At the ML-r2SCAN meta-GGA level, CaZn2Pd9 (space group #166) shows a lowest plasmon energy ħω_pl of 8.7 eV.

According to ML-r2SCAN meta-GGA, HfAl7Zn16Au8 (space group #11) has a lowest plasmon energy ħω_pl of 13.3 eV.